ML estimates for materials that may not exist.

ML-r²SCAN+rVV10 with HSE06 band edges run on Ia-3 AgSbF6(110) on C2/c SrSiO3(100), fit 2 finished: valence band offset of AgSbF6 with respect to SrSiO3 = -0.5 eV
ML-r²SCAN+rVV10 with HSE06 band edges run on hexagonal BN(0001) grown on rhombohedral RbHoS2(10-14) (remark: 4f levels left out) finished: valence band offset of BN with respect to RbHoS2 = -1.6 eV